crystal & space group & theory & plasma frequency ω_p [eV] \\
\hline
Sc4Si2Ag & R-3m & ML-r2SCAN & 2.36 \\